Machine-learning estimates, not calculations

Ni3Sn4(100) [C2/m] grown on Nb3Au(100) [Pm-3n] | estimated r2SCAN+rVV10 | work of separation: 3.74 J/m²
Fm-3m SnF3(100) on Pm-3m Na3OCl(110) | estimated r2SCAN+rVV10 | work of separation: 0.46 J/m²